Surrogate-model predictions

crystal, functional, remark, ideal work of separation [J/m²]
cubic NdTe(100)/tetragonal Zr9S2(001) interface, ML-predicted r2SCAN+rVV10, -, 1.78
rhombohedral B13C2(0001)/GaSe(0001) [P63/mmc] interface, ML-predicted r2SCAN+rVV10, this method failed a lab check: work of separation, 0.77
tetragonal Mo2N(100)/cubic YMg(110) interface, ML-predicted r2SCAN+rVV10, -, 2.81
orthorhombic W2C(101)/hexagonal Ti(10-10) interface, ML-predicted r2SCAN+rVV10, -, 5.91